Machine-learning estimates, not calculations

crystal & space group & case & theory & result \\
\hline
bixbyite In2O3 & Ia-3 & Be on In's site next to I on O's site & estimated HSE06 & binding energy for all-neutral constituents 3.06 eV \\
β-Ga2O3 & C2/m & Ba in place of one Ga atom next to C substituting for O & ML-predicted HSE06 & defect-pair binding energy for Ba_Ga(-1) + C_O(+1) → Ba_Ga–C_O(0) 1.34 eV \\
Hf0.5Zr0.5O2 in hafnia's polar orthorhombic form, with Hf and Zr in alternate (001) planes & - & C on O's site next to interstitial N & ML-estimated HSE06 & equilibrium binding energy at the conduction band's bottom -0.04 eV \\
wurtzite AlN & - & Hf_Al-Li_i pair & estimated HSE06 & binding energy of the pair in charge state +1 0.43 eV \\